Calculated results with some random noise added

Within approximate HSE06, a complex of substitutional Se on the Si sublattice and an extra, interstitial N atom in diamond cubic Si in Fd-3m is found to have a Fermi-level-dependent binding energy at the conduction band's bottom of 1.19 eV.
Within approximate HSE06, a nearest-neighbor pair of an Y atom occupying a Hf site and Ti substituting for Hf in polar orthorhombic HfO2 is found to have a fixed-charge binding energy (q = -2) of 0.2 eV.